ML-DFT (r2SCAN) predicts that Cs3MnCrO8 (R3m) has an effective mass of conduction electrons within the a–b plane of 30 m0.
ML-DFT (r2SCAN) gives tetragonal YEuLi2F8 (I-4) an effective mass of conduction electrons within the a–b plane of 47 m0.